1. K₃NaB₄C₁₆N₁₆ (space group No. 1): ML-r2SCAN shifted to the HSE06 gap α at 589 nm (direct transitions only) 0 per μm
2. ZnSnWO₆ (space group No. 163): ML-r2SCAN shifted to the HSE06 gap α at 589 nm (direct transitions only) 0 per μm
3. MgHg₂Se₃ (space group No. 44): ML-r2SCAN shifted to the HSE06 gap α at 589 nm (direct transitions only) 8 per μm
4. Sr₂Ti₆O₁₁N₂ (space group No. 12): ML-r2SCAN shifted to the HSE06 gap α at 589 nm (direct transitions only) 0 per μm
5. Cs₂LiFe(CO)₆ (space group No. 225): ML-r2SCAN shifted to the HSE06 gap α at 589 nm (direct transitions only) 0 per μm
6. Sr₂Hf₂W₃Se₆S₆ (space group No. 129): ML-r2SCAN+rVV10 shifted to the HSE06 gap α at 589 nm (direct transitions only) 3 per μm
7. Na₂KZn₂F₇ (space group No. 186): ML-r2SCAN shifted to the HSE06 gap α at 589 nm (direct transitions only) 0 per μm
8. CsK2SrBr5 (space group Immm): ML-r2SCAN+rVV10 shifted to the HSE06 gap α at 589 nm (direct transitions only) 0 per μm
9. NaMg₂Tl₂In₄Cl₁₁ (space group No. 2): ML-r2SCAN+rVV10 shifted to the HSE06 gap α at 589 nm (direct transitions only) 0 per μm
10. Sb2O5 (space group Pnma): ML-r2SCAN shifted to the HSE06 gap α at 589 nm (direct transitions only) 0 per μm
11. Zn₃Cd₂HgSe₆ (space group No. 14): ML-r2SCAN shifted to the HSE06 gap α at 589 nm (direct transitions only) 4 per μm
12. TiCeSbO₆ (space group No. 102): ML-r2SCAN+U shifted to the HSE06 gap α at 589 nm (direct transitions only) 0 per μm